Calculated results with some random noise added

Calculations on Ag hopping between interstitial positions in cadmium(II) telluride (CdTe) (q=+1) with approximate DFT-r2SCAN yield a migration barrier for 3D diffusion of 0.08 eV.
With approximate DFT-HSE06, we obtain for Sn on Ga's site next to a vacancy of Ga in wurtzite GaN (space group P63mc) a binding energy Eb for (Sn_Ga-v_Ga)^0 from Sn_Ga^+1 + v_Ga^-1 (energy cost of separating the pair) of 1.25 eV.
Calculations on a pair made of a missing Zr atom and F on the O site (v_Zr–F_O) in zircon-type ZrSiO4 with approximate DFT-HSE06 (remark: v_Zr(-4) may not be converged) yield a binding energy Eb for (F_O-v_Zr)^-3 from F_O^+1 + v_Zr^-4 (energy cost of separating the pair) of 2.77 eV.
Calculations on a pair made of a missing Al atom and Hf on the Al site (v_Al–Hf_Al) in theta-aluminum(III) oxide with approximate DFT-HSE06 yield a binding energy Eb for (Hf_Al-v_Al)^0 from Hf_Al^+1 + v_Al^-1 (energy cost of separating the pair) of 0.24 eV.
Calculations on Cl on O's site next to a vacancy of Zn in wurtzite ZnO (space group P63mc) with approximate DFT-HSE06 yield a binding energy Eb for EF at midgap (energy cost of separating the pair) of 1.89 eV.
Calculations on a pair made of Li on the Mg site and Ga on the Mg site (Li_Mg–Ga_Mg) in magnesium monoxide (MgO) with approximate DFT-HSE06 yield a (0/-2) charge transition level below the CBM of 0.35 eV.
Calculations on a pair made of Si on the B site and Si on the B site (Si_B–Si_B) in h-boron nitride with approximate DFT-HSE06 yield a (+2/+1) charge transition level above the VBM of 2.42 eV.
Calculations on a pair made of a missing O atom and Ge on the Ga site (v_O–Ge_Ga) in β-gallium sesquioxide with approximate DFT-HSE06 (remark: Ge_Ga–v_O(+3) has rearranged away from the named sites) yield a (+3/+1) charge transition level below the CBM of 1.53 eV.
With approximate DFT-r2SCAN, we obtain for diffusion of Hf-site Ti via Hf vacancies in monoclinic hafnium(IV) oxide (q=-4) a ΔEm ([0 0 1] direction) of 2.15 eV.
Calculations on a pair made of a missing Al atom and C on the N site (v_Al–C_N) in aluminium nitride (AlN) with approximate DFT-HSE06 (remark: C_N–v_Al can rearrange into a lower defect; v_Al can rearrange into a lower defect) yield a binding energy Eb for (C_N-v_Al)^-3 from C_N^-1 + v_Al^-2 (energy cost of separating the pair) of -0.12 eV.
Calculations on a pair made of N on the O site and Ca on the Y site (N_O–Ca_Y) in cubic yttrium sesquioxide with approximate DFT-HSE06 yield a (+2/+1) charge transition level above the VBM of 2.26 eV.
With approximate DFT-HSE06, we obtain for C on O's site next to La on Hf's site in HfZrO4 (space group Pc) (an ordered alloy) a binding energy Eb for (C_O-La_Hf)^-3 from C_O^-2 + La_Hf^-1 (energy cost of separating the pair) of -0.35 eV.
Calculations on B on Si's site next to N on O's site in alpha-quartz SiO2 (space group P3221) with approximate DFT-HSE06 (remark: B_Si–N_O(+3) may not be converged; the host may rearrange around B_Si–N_O(+3)) yield a binding energy Eb for (B_Si-N_O)^+3 from B_Si^+1 + N_O^+1 + h⁺ (energy cost of separating the pair) of 2.71 eV.
Calculations on Sn hopping between interstitial positions in rhombohedral lithium metatantalate (q=+2) with approximate DFT-HSE06 yield a migration barrier for 3D diffusion of 3.72 eV.
Calculations on Zr on In's site next to interstitial O in bixbyite In2O3 (space group Ia-3) with approximate DFT-HSE06 yield a binding energy Eb for (Zr_In-O_i)^+2 from Zr_In^+1 + O_i^+1 (energy cost of separating the pair) of 0.44 eV.
With approximate DFT-r2SCAN, we obtain for Ga migration by the vacancy mechanism in TiN (space group Fm-3m) (rock-salt, on Ti's site, paired with a vacancy of Ti) (remark: The lowest form has the vacancy as far from the guest as the definition allows, so they may repel, and be kept together only by the definition) a migration barrier for 3D diffusion of 3.29 eV.